Surrogate-model predictions

compound & symmetry & system & method & remark & result \\
\hline
zinc-blende InP & - & 1NN complex of the Mn interstitial with one P atom in place of a host In atom & ML-HSE06 & shallow levels aren't counted & +3/+2 charge-state transition energy above the VBM 0.13 eV \\
wurtzite AlN & - & complex of a Sn_Al substitution and a Be atom at an interstitial site & estimated HSE06 & shallow levels aren't counted & transition level above valence band (+1/-1) 4.58 eV \\
4H-SiC & - & extra, interstitial N atom beside B on the Si site & surrogate HSE06 & shallow levels aren't counted & thermodynamic 0/-1 level above the valence band 2.06 eV \\
monoclinic ZrO2 & - & 1NN complex of substitutional Ba on the Zr site with a single Nb atom replacing Zr & surrogate HSE06 & shallow levels aren't counted & position of the +2/+1 level above the VBM 0.54 eV \\
wurtzite BeO & #186 & vanadium interstitial defect next to a vanadium interstitial defect & estimated HSE & shallow levels aren't counted & (-2/-3) triple acceptor level above the valence band 9.58 eV \\
fluorite CaF2 & - & one Mo atom in place of a host Ca atom next to the F interstitial & ML-predicted HSE06 & shallow levels aren't counted & transition level above valence band (0/-1) 6.68 eV \\
α-Al2O3 & - & C at a site normally held by Al and a single Be atom replacing Al on neighbouring sites & surrogate HSE06 & shallow levels aren't counted & ε(+3/+2) referenced to the valence band edge 0.04 eV \\
β-Si3N4 & - & B on Si's site next to interstitial K & surrogate HSE06 & shallow levels aren't counted & ε(+1/0) referenced to the valence band edge 0.4 eV \\
monoclinic HfO2 & P21/c & Sn on Hf's site next to interstitial N & ML-HSE06 & shallow levels aren't counted & energy of the -1/-3 transition above the valence band top 3.67 eV \\
rutile SnO2 & - & phosphorus on the oxygen site paired with zirconium replacing a tin atom & surrogate HSE06 & shallow levels aren't counted & position of the +3/+1 level above the VBM 1.66 eV \\
cubic Y2O3 & Ia-3 & C occupying one Y site and Si substituting for Y side by side & surrogate HSE06 & shallow levels aren't counted & transition level above valence band (+3/+2) 0.68 eV \\
orthorhombic Si2N2O & - & nearest-neighbour pair of a vacancy on the N sublattice and an interstitial K atom & ML-estimated HSE06 & shallow levels aren't counted & E(+1/0) − E_VBM 2.35 eV \\